ML estimates.

Calculations on tetragonal Fe5Zr2 (#139) with ML-DFT (r2SCAN) yield a spectral width of the hyperbolic regime of 0.000 eV.

With ML-DFT (r2SCAN), we obtain for tetragonal ScTiCu4Ga2 (#123) a spectral width of the hyperbolic regime of 0.000 eV.

With ML-DFT (r2SCAN), we obtain for tetragonal La2Mn4AgAs3 (#115) a spectral width of the hyperbolic regime of 0.000 eV.

With ML-DFT (r2SCAN), we obtain for monoclinic Y2Ga3Cu6Pd12Au11 (#12) a spectral width of the hyperbolic regime of 0.000 eV.

With ML-DFT (r2SCAN), we obtain for tetragonal Y2PdZn7 (#99) a spectral width of the hyperbolic regime of 0.000 eV.

Calculations on La2AgAu4Ga3 (P-4m2) with ML-DFT (r2SCAN) yield a spectral width of the hyperbolic regime of 0.000 eV.

With ML-DFT (r2SCAN), we obtain for tetragonal HfTiRh (#127) a spectral width of the hyperbolic regime of 0.000 eV.

With ML-DFT (r2SCAN), we obtain for rhombohedral SrNi6Ag12 (#166) a spectral width of the hyperbolic regime of 0.000 eV.

Calculations on tetragonal CaBiS (#139) with ML-r2SCAN+rVV10 yield a spectral width of the hyperbolic regime of 1.431 eV.

With ML-DFT (r2SCAN), we obtain for Ba8As3Te5 (R-3m) a spectral width of the hyperbolic regime of 0.004 eV.

With ML-DFT (r2SCAN), we obtain for tetragonal Sr2Ir3AgPd4 (#115) a spectral width of the hyperbolic regime of 0.000 eV.

With ML-r2SCAN+rVV10, we obtain for orthorhombic ZnIn2Sb2Ir3 (#64) a spectral width of the hyperbolic regime of 0.000 eV.

Calculations on rhombohedral La2Ni2O (#160) with ML-DFT (r2SCAN) yield a spectral width of the hyperbolic regime of 0.001 eV.

With ML-DFT (r2SCAN), we obtain for tetragonal Ta2WZn (#123) a spectral width of the hyperbolic regime of 0.000 eV.

Calculations on Pt3Cu2Ag (P-3m1) with ML-DFT (r2SCAN) yield a spectral width of the hyperbolic regime of 0.000 eV.

Calculations on Y8GeS4Se3 (Imm2) with ML-r2SCAN+rVV10 yield a spectral width of the hyperbolic regime of 0.000 eV.